Surrogate-model predictions

surrogate r2SCAN+rVV10 predicts that a film of Mn5Si3-type Y5Si3(0001) on CsCl-type HoRh(111) has a W_sep of 3.4 J m-2.

surrogate r2SCAN+rVV10 gives I41/amd Sn(100) on P63/mcm Sc5Si3(10-10) a W_sep of 2.2 J m-2.

surrogate r2SCAN+rVV10 gives P6/mmm ScB2(10-11) on P-4m2 Ga2AsP(112) [zincblende (110)] (remark: this method failed a lab check: work of separation) a W_sep of 1.7 J m-2.

surrogate r2SCAN+rVV10 predicts that a film of orthorhombic RuB2(110) on ilmenite-type CaSnO3(01-12) (remark: this method failed a lab check: work of separation) has a W_sep of 2 J m-2.

surrogate r2SCAN+rVV10 predicts that a film of tetragonal Ti5Se4(100) on trigonal ThCu2P2(0001) (remark: this method failed a lab check: work of separation) has a W_sep of 0.7 J m-2.

surrogate r2SCAN+rVV10 predicts that a film of tetragonal Ta2Ni(211) on cubic NbN(100) has a W_sep of 3.4 J m-2.

surrogate r2SCAN+rVV10 gives a film of hexagonal Co(0001) on L12 ScRh3(110) a W_sep of 3.8 J m-2.

surrogate r2SCAN+rVV10 predicts that Fm-3m YH2(110) on F-43m NbRuSb(110) (remark: this method failed a lab check: work of separation) has a W_sep of 2.1 J m-2.

surrogate r2SCAN+rVV10 gives a film of orthorhombic Pd2B(010) on monoclinic V2O5(001) (remark: this method failed a lab check: work of separation) a W_sep of 1.3 J m-2.

surrogate r2SCAN+rVV10 predicts that CuZn(110)/KCl(110) (rock salt structure) (remark: this method failed a lab check: a work of adhesion's change between two substrates) has a W_sep of 0.4 J m-2.

surrogate r2SCAN+rVV10 gives Pnnm InS(010) on F-43m InSb(110) a W_sep of 0.6 J m-2.

surrogate r2SCAN+rVV10 gives a film of cubic HoTl(110) on rhombohedral LaAlO3(10-14) (remark: this method failed a lab check: work of separation) a W_sep of 2.1 J m-2.

surrogate r2SCAN+rVV10 gives Fd-3m LaRh2(111) on P4/mmm FePt(100) a W_sep of 3.1 J m-2.

surrogate r2SCAN+rVV10 gives a film of bct In(101) on orthorhombic FeB(210) a W_sep of 1.7 J m-2.

surrogate r2SCAN+rVV10 predicts that Pm-3m VRh3(111) on R-3m Ge4As2Te7(0001) (remark: this method failed a lab check: work of separation) has a W_sep of 2 J m-2.

surrogate r2SCAN+rVV10 gives P-6m2 MoP(10-11) on P63/mmc SrAgP(10-10) (remark: this method failed a lab check: work of separation) a W_sep of 1.5 J m-2.

surrogate r2SCAN+rVV10 gives a film of tetragonal Ta2Ni(101) on orthorhombic Pt3Ge2(001) a W_sep of 4.5 J m-2.

surrogate r2SCAN+rVV10 predicts that P6/mmm BaAg5(0001) on P63/mmc BaAgSb(0001) (remark: this method failed a lab check: work of separation) has a W_sep of 0.8 J m-2.

surrogate r2SCAN+rVV10 gives Fm-3m LaH2(111) on Fm-3m Pt(111) a W_sep of 3.8 J m-2.

surrogate r2SCAN+rVV10 predicts that I4/mcm Pt3Ge(101) on P42/mnm ZnF2(101) (remark: this method failed a lab check: work of separation) has a W_sep of 0.7 J m-2.

surrogate r2SCAN+rVV10 predicts that a film of CsCl-type ErMg(100) on cubic AlP(100) (remark: this method failed a lab check: work of separation) has a W_sep of 3.2 J m-2.

surrogate r2SCAN+rVV10 gives a film of hexagonal CaAgP(10-10) on orthorhombic Ag2BaSnS4(010) a W_sep of 1.1 J m-2.

surrogate r2SCAN+rVV10 gives Ir(001)/TiSi2(010) (C49 structure) (remark: this method has passed no lab check, and failed one on pairs that react) a W_sep of 5.2 J m-2.

surrogate r2SCAN+rVV10 gives a film of tetragonal V8N(110) on hexagonal Hf3Al3C5(0001) a W_sep of 3.5 J m-2.

surrogate r2SCAN+rVV10 predicts that a film of β-Co(110) on cubic V3Sb(100) has a W_sep of 4.5 J m-2.

surrogate r2SCAN+rVV10 gives a film of trigonal BaMg2As2(0001) on cubic AlP(100) a W_sep of 1.4 J m-2.

surrogate r2SCAN+rVV10 gives K(110)/Y2Si2O7(110) (thortveitite structure) (remark: this method failed a lab check: a work of adhesion's change between two substrates) a W_sep of 0.5 J m-2.

surrogate r2SCAN+rVV10 gives Pm-3m ScPt3(100) on Fm-3m SrO(100) (remark: this method failed a lab check: work of separation) a W_sep of 1.1 J m-2.

surrogate r2SCAN+rVV10 predicts that a film of fcc Cu(100) on tetragonal Ba2CaWO6(001) (remark: this method failed a lab check: work of separation) has a W_sep of 1 J m-2.

surrogate r2SCAN+rVV10 gives a film of fcc Cu(100) on chalcopyrite CuBS2(110) (remark: this method failed a lab check: work of separation) a W_sep of 1.2 J m-2.

surrogate r2SCAN+rVV10 gives a film of orthorhombic GeSe(100) on hexagonal BaNiO3(11-20) a W_sep of 0.7 J m-2.

surrogate r2SCAN+rVV10 gives a film of tetragonal CoSn2(110) on rhombohedral RbLuS2(10-14) (remark: this method failed a lab check: work of separation) a W_sep of 0.6 J m-2.